crystal  space group  system  theory  remark  result
CuHfS3Tl  Cmcm, no. 63  (010) surface  ML-r²SCAN+rVV10  -  ionisation energy 4.0 eV
B2MnPt  Fm-3m  (111) surface  ML-r2SCAN meta-GGA  -  work function Φ 4.8 eV
AlGaSrZn2  I4mm, no. 107  -  ML-r2SCAN meta-GGA  -  modulus of rigidity (G) 40 GPa
amorphous B65Si27Y8 oxide  -  -  ML-r²SCAN with HSE06's shift  a learned potential made the glass; this method failed a lab check  predicted Tauc band gap 7.1 eV
La5Si3  I4/mcm  (101) surface  ML-DFT (PBEsol)  -  surface energy γ 0.9 J m⁻²
I7STa3  P3m1, no. 156  -  ML-r²SCAN+rVV10  -  enthalpy of formation -0.7 eV/atom
cubic GaP(100) covered by orthorhombic LaGaO3(100), lattice match 2  -  -  ML-r²SCAN+rVV10 with HSE06 band edges  -  valence band offset (LaGaO3 relative to GaP) -3.1 eV
Cd2Hg3Se5S15  P1  -  ML-r2SCAN meta-GGA  -  predicted bandgap energy 1.9 eV
In2O5Sn  Cmcm, no. 63  O-site Cl (ClO), optimal growth conditions for forming the defect  ML-r²SCAN with HSE06 band edges  further charges may be stable  defect formation energy with E_F halfway between the VBM and CBM -0.2 eV
ML arsenene/Hf(10-10) interface  -  -  ML-r²SCAN+rVV10  -  unrelaxed interfacial cleavage energy 5.3 J m⁻²
BeKP  P-6m2, no. 187  -  ML-HSE06 hybrid DFT  -  predicted bandgap energy 1.8 eV
amorphous In59Zn41 oxide  -  -  ML-r²SCAN+rVV10  a learned potential made the glass  formation energy E_f -1.7 eV/atom
Si(111) with a La3In overlayer  -  -  ML-r2SCAN meta-GGA  -  interfacial energy per unit area (γ_int) -0.8 J m⁻²
Al2BiS6Y  Pmn21, no. 31  -  ML-r2SCAN meta-GGA  -  enthalpy of formation -1.3 eV/atom
La3MgAg3Bi  Pmmn  -  ML-PBEsol + SOC  -  room-temperature resistivity 106 micro-ohm cm
Cu2Ga3O6Tl  R-3m, no. 166  -  ML-r²SCAN, quasi-harmonic to first order  -  α_V/3 at 300 K (r2SCAN) 8 ppm/K